# Learned estimates of DFT results for materials that may not exist (not calculations)

Formula	Space group	Case	Theory	Remark	Result
Y(CuN2)I	P21/m	-	ML-HSE06 hybrid DFT	-	clamped-ion dielectric permittivity ε(∞) 6.3
Au (001) bonded to La-terminated La2SiO5 (010) (X1 oxyorthosilicate structure)	-	-	ML-r2SCAN+rVV10 with HSE06 band edges	-	n-type Schottky barrier 3.3 eV
V2Au4C	P-3m1	(0001) surface	ML-r2SCAN meta-GGA	-	specific surface energy 0.9 J/m2
bilayer HfGeSe4	-	-	ML-r2SCAN+rVV10	this method failed a lab check	work of separation 0.31 J/m2